Task: estimate the ML-r²SCAN result for rhombohedral Rb4MgW2O6F6 (R-3m, No. 166).
Answer: hole mass 8 m_e